Rough figures, taken from calculations and perturbed at random

Task: estimate the approximate HSE06 result for Zn at a site normally held by Ga adjacent to Ti at a site normally held by Ga in β-Ga2O3.
Answer: complex binding energy, Ti_Ga(0) + Zn_Ga(-1) → Ti_Ga–Zn_Ga(-1) 0.43 eV

Task: estimate the approximate HSE06 result for Cl on O's site next to Y on Zr's site in monoclinic ZrO2 (remark: the host may rearrange around Cl_O–Y_Zr(+2)).
Answer: transition level above valence band (+4/+2) 0.63 eV

Q: What does approximate HSE06 give for the first-neighbour pair formed by Nb on the Hf sublattice and a single Si atom replacing Hf in monoclinic HfO2?
A: The binding energy of the pair in charge state +1 is 0.43 eV.

Q: What does approximate HSE06 give for an yttrium vacancy in cubic Y2O3 (Ia-3) (remark: the host may rearrange around v_Y(+1))?
A: The +1/0 thermodynamic level below the CBM is 5.54 eV.

Q: What does approximate HSE06 give for a nearest-neighbor pair of the Al vacancy and a Zn atom occupying an Al site in α-Al2O3 (remark: Zn_Al–v_Al can rearrange into a lower defect)?
A: The location of ε(-1/-2) above the valence band edge is 1.62 eV.

Q: What does approximate HSE give for P on C's site next to vanadium (V, which isn't a vacancy) on Si's site in 4H-SiC (P63mc)?
A: The binding energy Eb (P_{C}⁺¹ + vanadium_{Si}⁻¹ ⇌ (P_{C}-vanadium_{Si})⁰, positive if bound) is 1.01 eV.

Q: What does approximate HSE06 give for the nearest-neighbour pair of a single Mn atom replacing Ga and substitutional B on the Ga site in wurtzite GaN (P63mc)?
A: The energy released by the reaction B_Ga(0) + Mn_Ga(-1) → B_Ga–Mn_Ga(-1) is 0.13 eV.

Task: estimate the approximate r2SCAN result for chlorine migration by the interstitial mechanism in CaF2 (Fm-3m) (fluorite-type, charge -1) (remark: In r2SCAN a form with the displaced host atom further from the guest, or the host further rearranged, lies up to 0.5 eV below the lowest compact form; The lowest form's or the saddle's largest moves, in the smaller cell and then in HSE06, add up to over 0.8 Å, so HSE06's value is less sure).
Answer: migration barrier (in all three dimensions) 0.11 eV

Q: What does approximate HSE06 give for the 1NN complex of the Al-on-C substitution with Al on the C sublattice in diamond (C)?
A: The -1/-2 level relative to the VBM is 4.24 eV.

Q: What does approximate HSE06 give for substitutional F on the S site next to O substituting for S in 2H-MoS2 (P63/mmc)?
A: The energy lowering upon pairing, F_S(+1) + O_S(0) → F_S–O_S(+1) is 0.32 eV.

Q: What does approximate HSE06 give for an extra O atom between lattice sites paired with one As atom in place of a host Si atom at nearest-neighbour distance in α-quartz SiO2?
A: The binding energy associated with As_Si(+1) + O_i(0) → As_Si–O_i(+1) is 0.25 eV.

Task: estimate the approximate HSE06 result for Pt occupying one Si site and O at an interstitial site side by side in diamond cubic Si (Fd-3m).
Answer: binding energy of the complex formed via Pt_Si(-1) + O_i(0) → Pt_Si–O_i(-1) 0.89 eV